# Surrogate-model predictions for known or invented materials

Calculations on amorphous S49Se51 with ML-r2SCAN+rVV10 (remark: a learned potential made the glass) yield a formation energy of 0.09 eV/atom. With ML-r²SCAN, we obtain for amorphous Al78Na22 (remark: a learned potential made the glass) a formation energy of 0.06 eV/atom. Calculations on amorphous Si₀.₄₆Hf₀.₃₃B₀.₂₁O₁.₂₈₆N₀.₄₀₆ with ML-r2SCAN+rVV10 (remark: a learned potential made the glass) yield a formation energy of -2.61 eV/atom. Calculations on amorphous 50.4Ta₂O₅–49.6MgO (mol%) with ML-r2SCAN+rVV10 (remark: a learned potential made the glass) yield a formation energy of -3.05 eV/atom. Calculations on amorphous 42.3La₂O₃–37.8Nb₂O₅–19.8ZrO₂ (mol%) with ML-r2SCAN+rVV10 (remark: a learned potential made the glass) yield a formation energy of -3.41 eV/atom. With ML-r2SCAN+rVV10, we obtain for amorphous Y51Al26Ti23 oxide (remark: a learned potential made the glass) a formation energy of -3.61 eV/atom. With ML-r2SCAN+rVV10, we obtain for amorphous Ge₃₀Se₄₉Sb₂₁ (remark: a learned potential made the glass) a formation energy of -0.13 eV/atom. Calculations on amorphous As7Te48Se45 with ML-r2SCAN+rVV10 (remark: a learned potential made the glass) yield a formation energy of 0.09 eV/atom.